At the ML-r2SCAN level, Sc₃PoC₄ [Immm, orthorhombic] shows a ρ·λ of 23.4 ×10⁻¹⁶ Ω m².
At the ML-r2SCAN level, Mg₉TaZn₃Ga₂ [Amm2, orthorhombic] shows a ρ·λ of 21.3 ×10⁻¹⁶ Ω m².
At the ML-r2SCAN+rVV10 level, La₂V₅Sb₃ [R-3m, rhombohedral] shows a ρ·λ of 39.7 ×10⁻¹⁶ Ω m².
At the ML-r2SCAN level, Te₂Cd₅Sb [I4/mmm, tetragonal] shows a ρ·λ of 23.9 ×10⁻¹⁶ Ω m².
According to ML-r2SCAN, LaMg₆B₆ [Immm, orthorhombic] has a ρ·λ of 19.6 ×10⁻¹⁶ Ω m².
According to ML-r2SCAN, PbYO3 [Cmcm] has a ρ·λ of 37.3 ×10⁻¹⁶ Ω m².
At the ML-r2SCAN level, Zr₂Si₄BRh₁₁ [Pm, monoclinic] shows a ρ·λ of 23.6 ×10⁻¹⁶ Ω m².
At the ML-r2SCAN level, Ca3In7Sb2 [R-3m] shows a ρ·λ of 20.1 ×10⁻¹⁶ Ω m².